{"compound": "orthorhombic Ca2ZnAg2", "space_group": "Cmcm", "method": "ML-r²SCAN+rVV10", "interband ε2 (1.25 eV)": 20.9}
{"compound": "monoclinic GaMg2IrO6", "space_group": "Cm", "method": "ML-r²SCAN", "magnetisation [T]": 0.006}
{"compound": "tetragonal Ba2(HF)2(AsF6)(HF2)2F", "space_group": "I-4m2", "method": "ML-r²SCAN", "electron mass (in the ab plane) [m_e]": 1.33}
{"compound": "Ba2Sn3S8", "space_group": "C2/m", "method": "ML-r²SCAN+rVV10", "elastic constant (C11) [GPa]": 76}